Output of a DFT surrogate for possibly hypothetical materials.

According to ML-r2SCAN+rVV10, Na24LaEr7Br48 (space group P-1, #2) has a formation enthalpy of -1.94 eV per atom.
According to ML-r²SCAN, Cs2GeSi3Sb6 (space group C2/c, #15) (temperature: 300) has a Tr(κ_L)/3 of the isotopically pure material at 300 K (BTE, r2SCAN functional) of 0.51 W m-1 K-1.
At the ML-r2SCAN with HSE06 band edges level, the Er2Pt/Ge(111) contact (remark: this method failed a lab check; 4f levels left out) shows a barrier height Φ_Bn of 0.37 eV.
At the ML-r2SCAN+rVV10 level, CuPd(110) on Ti-ended Ti5Si3(10−11) (Mn5Si3 structure) (remark: this method failed a lab check) shows a W_sep of 4.02 J/m2.
According to ML-r²SCAN, In4WCu2 (space group Imma, #74) has a ρ(300 K) of 28.4 μΩ-cm.
According to ML-r²SCAN, YZn4NO3F2 (space group P-1, #2) (for T = 300 K) has an isotope-pure lattice thermal conductivity (LTC) of 3.5 W m-1 K-1.
At the ML-GGA-PBEsol level, the (001) facet of V3B2 (space group P4/mbm, #127) shows a surface energy γ of 3.75 J/m2.
At the ML-r²SCAN level, K3LuCl6 (space group R-3, #148) shows a modulus of elasticity in shear of 7.0 GPa.
According to ML-r²SCAN, the YRh/Ge(111) contact has an interfacial energy per unit area (γ_int) of -0.25 J/m2.
According to ML-r2SCAN+rVV10, the 1L-α-In2Se3 (tetrahedral In down)/graphite interface has a work of separation without relaxation of 0.27 J/m2.
According to ML-r2SCAN with HSE06 band edges, N on O's site in ZnGa2O4 (space group Imma) (remark: further charges may be stable) has a (−/0) level relative to the valence band maximum of 1.68 eV.
At the ML-r²SCAN level, amorphous Co57Ta29Zr14 (remark: a learned potential made the glass) shows a mass density of 11.48 g/cm3.
According to ML-r²SCAN, the (001) facet of Ga3BaGe2 (space group C2/m, #12) has a surface energy γ of 0.60 J/m2.
According to an ML model of a learned potential, amorphous Si11Sb13Se76 has a mass density of 4.19 g/cm3.
At the ML-r²SCAN level, Hf2ZrO (space group Cmmm, #65) shows a formation enthalpy of -1.48 eV per atom.
At the ML-r2SCAN+U level, Sm2O2(CO3) (space group Cmcm) shows a modulus of elasticity in shear of 54 GPa.
At the ML-r²SCAN level, LiInSi2O6 clinopyroxene shows a Tr(κ_L)/3 of the isotopically pure material at 300 K (BTE, r2SCAN functional) of 7.4 W m-1 K-1.
According to ML-r²SCAN, Y12Si3Ge2PC6 (space group I-42m) has a bulk elastic modulus of 94 GPa.
According to ML-r2SCAN+rVV10, CrB(010) on B6P(10-11) (remark: this method failed a lab check) has a W_sep of 4.32 J/m2.
At the ML-r2SCAN+rVV10 level, the 1L-MoSSe (Se side down)/ZrSiS interface shows a work of separation without relaxation of 0.30 J/m2.
According to ML-r²SCAN, La2AuSn8 (space group P4/mmm, #123) has a bulk elastic modulus of 59 GPa.
According to ML-r²SCAN, Zn2GaSbN4 (space group Pc) has an optical dielectric constant calculated with r2SCAN of 6.41.
According to ML-r2SCAN on a learned potential's paths, O vacancy hopping in VCrO4 (space group C2/m, #12) (ion charge: -2, path: the easiest) has a barrier height for migration of 0.68 eV.
According to ML-r²SCAN, Sc3AsSe3 (space group R3c, #161) has an optical dielectric constant calculated with r2SCAN of 11.9.